Values estimated by a neural network for real and hypothetical materials (not simulated directly)

## Al1 In1 Te3 (11-20) [R3m, #160]
ML-r²SCAN+rVV10 results
ionization potential: 5.39 eV

## B2 Se4 Zn1 (010) [Pc, #7]
ML-r²SCAN+rVV10 results
ionization potential: 5.73 eV

## C10H9Cl4N3Pt (10-1) [P21/m, #11]
ML-r²SCAN results
ionization potential: 6.28 eV

## Bi1 Nb1 O4 (010) [Pbcn, #60]
ML-r²SCAN+rVV10 results
ionization potential: 6.14 eV

## C1 Hf2 N4 (10-11) [P63/mmc, #194]
ML-r²SCAN results
ionization potential: 5.62 eV

## Ca2 Sb2 Sr1 (10-11) [P-3m1, #164]
ML-r²SCAN+rVV10 results
ionization potential: 3.70 eV

## Os2OCl8 [C2/m], (510) surface
ML-r²SCAN results
ionization potential: 7.05 eV

## As2 O3 (201) [Pnma, #62]
ML-r²SCAN results
ionization potential: 6.25 eV

## Hf4 O12 Pt1 Rb4 (100) [Pnma, #62]
ML-r²SCAN results
ionization potential: 3.12 eV

## Zn8PdHf7O24 [P-3m1], (10-12) surface
ML-r²SCAN+rVV10 results
ionization potential: 6.18 eV

## Co1 Cs1 O7 Ta2 (001) [P4/mmm, #123]
ML-r²SCAN results
ionization potential: 3.82 eV

## K2 Ni1 Te2 (110) [Immm, #71]
ML-r²SCAN+rVV10 results
ionization potential: 3.41 eV